- Pd$_{17}$Ag$_{4}$Se$_{4}$ [No. 87]: ML-r²SCAN formation energy -0.13 eV/atom
- lithium zinc orthosilicate [No. 82]: ML-GGA-PBEsol predicted band gap 4.03 eV
- Sr2Cu2SeSBr2 [P4mm]: ML-r²SCAN hole mass 1.53 m_e
- amorphous SiO2/HfO2 with an oxide layer of 75% Eu and 25% Ge: ML-r²SCAN (remark: a learned potential made the glass; this method failed a lab check; the HfO2 is largely crystalline) threshold shift -0.363 V
- Ba12Pu2Al11Pd8 [C2/m]: ML-r²SCAN plasma frequency 1.55 eV
- SrYScO$_{4}$ [No. 10], (001) surface, from the bulk band edges: ML-HSE ionization potential 5.11 eV
- NaNbO$_{3}$/LaAlO$_{3}$ heterostructure (substrate: Ba$_{0.5}$Sr$_{0.5}$TiO$_{3}$(001)): an ML model of a dielectric-dependent hybrid with spin–orbit coupling (remark: this method failed a lab check) hole barrier from the first layer into the second -0.01 eV
- Ba$_{2}$HfReN$_{5}$ [No. 11], (012) surface: ML-r²SCAN ionization potential 3.52 eV
- LiLaPrTlSiS$_{6}$ [No. 14]: ML-r²SCAN+rVV10, averaged at 300 K mean hole mass 1.17 mₑ
- Ag$_{2}$AsHMgO$_{3}$ [No. 56]: ML-HSE predicted band gap 2.64 eV
- Tl8O [P21/m]: ML-HSE predicted band gap 0.00 eV
- IrV$_{2}$O$_{7}$ [No. 62]: ML-r²SCAN predicted band gap 0.00 eV
- Mg$_{3}$Al$_{2}$P$_{4}$ [No. 111]: ML-r²SCAN bulk modulus 70 GPa
- LiBiCr$_{2}$O$_{8}$ [No. 156]: ML-HSE electronic permittivity 4.19
- As2S5 [P-1], (001) surface: ML-r²SCAN ionization potential 6.13 eV
- Co$_{2}$FeGa(111) [Fm$\bar{3}$m]/BaF$_{2}$(111) [Fm$\bar{3}$m]: ML-r²SCAN+rVV10 with HSE06 band edges (remark: this method failed a lab check) electron barrier 2.40 eV